Surrogate-model predictions

Calculations on Ge substituting for Zr as a nearest neighbour of one Be atom in an interstitial position in monoclinic ZrO2 with ML-HSE06 (remark: shallow levels aren't counted) yield a transition level above valence band (0/-2) of 4.82 eV.
With ML-predicted HSE06, we obtain for a Zn atom occupying a Si site next to a Na interstitial in alpha-quartz SiO2 (remark: shallow levels aren't counted) a ε(0/-1) referenced to the valence band edge of 1.74 eV.